| formula | space group | system | theory | remark | result |
|---|---|---|---|---|---|
| ZrNi on amorphous HfSiO4 | - | - | ML-DFT-r2SCAN | a learned potential made the glass | unrelaxed work of separation 2.31 J/m² |
| CoAl (110)/rutile-structured SiO2 (110) interface | - | - | ML-r2SCAN+rVV10 with HSE06 band edges | - | electron barrier 3.62 eV |
| Sc6Ga2CO | Fm-3m | - | ML-PBEsol + SOC | - | phonon-limited resistivity at 300 K 30.0 μΩ cm |
| a-SiO2/(Ho,Y)Ox/a-HfO2 (Ho:Y = 50:50 in the interlayer) | - | - | ML-DFT-r2SCAN | a learned potential made the glass; this method failed a lab check; the HfO2 is largely crystalline | threshold shift -0.366 V |
| Y10Sn2Ru7Rh | P1 | - | ML-DFT-r2SCAN | - | plasma frequency 2.72 eV |
| a-SiO2/(Ra,P)Ox/a-HfO2 (Ra:P = 50:50 in the interlayer) | - | - | ML-DFT-r2SCAN | a learned potential made the glass; this method failed a lab check; the HfO2 is largely crystalline | threshold shift -0.846 V |
| Ta3Ti3Cr2CoO18 | P1 | chromium vacancy hopping, ion charge: 3, path: the easiest | ML-r2SCAN+U on a learned potential's paths | - | migration barrier 3.47 eV |
| Y6MgIn3 | P2_1/m | - | ML-DFT-r2SCAN | - | formation energy -0.39 eV per atom |